{"compound": "tetragonal CuGaS₂(103)/HfTiO₄(001) (P-1) [baddeleyite (001)] junction", "method": "ML-r2SCAN+rVV10", "remark": "this method failed a lab check", "work per unit area to separate the interface into two free surfaces [J/m²]": 0.87}
{"compound": "orthorhombic Ag₃Sn(001)/cubic ZnS(110) junction", "method": "ML-r2SCAN+rVV10", "remark": "this method failed a lab check", "work per unit area to separate the interface into two free surfaces [J/m²]": 0.56}
{"compound": "monoclinic TaTe₂(20-1)/polar orthorhombic ZrO₂(110) junction", "method": "ML-r2SCAN+rVV10", "remark": "this method failed a lab check", "work per unit area to separate the interface into two free surfaces [J/m²]": 0.49}
{"compound": "antifluorite Ir₂P(110)/orthorhombic perovskite BaTiO₃(010) junction", "method": "ML-r2SCAN+rVV10", "remark": "this method failed a lab check", "work per unit area to separate the interface into two free surfaces [J/m²]": 1.32}
{"compound": "hexagonal MoS₂(0001)/hexagonal AlN(11-20) junction", "method": "ML-r2SCAN+rVV10", "remark": "this method failed a lab check", "work per unit area to separate the interface into two free surfaces [J/m²]": 0.42}
{"compound": "P63/mmc Ti3Al(0001) on P42/mnm GeO2(100)", "method": "ML-r2SCAN+rVV10", "remark": "this method failed a lab check", "work per unit area to separate the interface into two free surfaces [J/m²]": 4.86}
{"compound": "Fm-3m Xe(100) on P-4m2 InGaSb2(001) [zincblende (100)]", "method": "ML-r2SCAN+rVV10", "remark": "this method failed a lab check", "work per unit area to separate the interface into two free surfaces [J/m²]": 0.16}
{"compound": "tetragonal Ta₂B(001)/rhombohedral TlErS₂(0001) junction", "method": "ML-r2SCAN+rVV10", "remark": "this method failed a lab check", "work per unit area to separate the interface into two free surfaces [J/m²]": 0.86}
{"compound": "Fm-3m CaF2(110) on Pm-3m UO3(110)", "method": "ML-r2SCAN+rVV10", "remark": "this method failed a lab check", "work per unit area to separate the interface into two free surfaces [J/m²]": 1.03}
{"compound": "tetragonal Hf₅Te₄(110)/delafossite PtCoO₂(11-20) junction", "method": "ML-r2SCAN+rVV10", "remark": "this method failed a lab check", "work per unit area to separate the interface into two free surfaces [J/m²]": 2.17}
{"compound": "pyrochlore-type La₂Zr₂O₇(110)/CuAl2-type FeSn₂(101) junction", "method": "ML-r2SCAN+rVV10", "remark": "this method failed a lab check", "work per unit area to separate the interface into two free surfaces [J/m²]": 0.68}
{"compound": "layered perovskite Ca₃Ti₂O₇(100)/tetragonal Sr₂TiO₄(001) junction", "method": "ML-r2SCAN+rVV10", "remark": "this method failed a lab check", "work per unit area to separate the interface into two free surfaces [J/m²]": 1.82}